ML estimates for real and hypothetical materials (not calculations):

ML-r²SCAN predicts that monoclinic ZnV2N4 (space group P2_1) has an estimated band gap of 1.22 eV.

ML-r2SCAN with HSE06's shift predicts that amorphous Hf76Zr15Ti9 oxide (remark: a learned potential made the glass; this method failed a lab check) has an estimated optical band gap Eg from the Tauc plot of 4.48 eV.

ML-r2SCAN+rVV10 gives hexagonal V2Al3C (space group P6_3/mmc) an estimated band gap of 0.00 eV.

ML-HSE06 with spin–orbit coupling predicts that the GaAs1−xSbx (x = 0.125)/In0.25Al0.4375Ga0.3125As0.5P0.5 interface, strained to InAs (001) (remark: this method failed a lab check) has a barrier height for holes going from GaAs0.875Sb0.125 to In0.25Al0.4375Ga0.3125As0.5P0.5 of 0.46 eV.

ML-HSE06 on a learned potential's paths predicts that O vacancy hopping in monoclinic indium niobate (space group C2/m) (ion charge: -2, path: the easiest) has an activation barrier for hopping of 0.66 eV.

ML-r2SCAN+rVV10 with HSE06 band edges gives the 1L WSSe (S side down)/TiC (100) interface (remark: this method failed a lab check) an n-type Schottky barrier height of 0.58 eV.

ML-r2SCAN+rVV10 gives monoclinic Rh3In2 (space group C2/m) a formation energy per atom of -0.31 eV/atom.

ML-r²SCAN gives the (103) facet of tetragonal WRh5Pt2 (space group I4/mmm) an E_vac − EF of 4.75 eV.

ML-HSE06 gives tetragonal AuIn4AlSe8 (space group P-42m) an estimated band gap of 1.04 eV.

ML-r2SCAN+rVV10 with HSE06 band edges predicts that the 1L ZrS3/PtTe2 interface (remark: this method failed a lab check) has an n-type Schottky barrier height of 0.13 eV.

ML-r2SCAN+rVV10 predicts that tetragonal Zn2IrAgSb2 (space group P-4m2) has an estimated band gap of 0.00 eV.

ML-r²SCAN gives orthorhombic LaN5P3 (space group Cmcm) a shear elastic modulus of 78 GPa.

ML-r2SCAN+rVV10 gives amorphous B76S15Se9 oxide (remark: a learned potential made the glass) an elastic modulus (E) of 35.2 GPa.

ML-r2SCAN+U predicts that orthorhombic Sr3Mg21Mn4O32 (space group Cmmm) has an estimated band gap of 2.60 eV.

ML-r2SCAN+rVV10 gives PrYb3S6 (space group P21/m) a bulk modulus B0 of 74 GPa.

ML-HSE06 gives monoclinic C7H7BN2O (space group P2_1/c) a high-frequency dielectric constant of 2.90.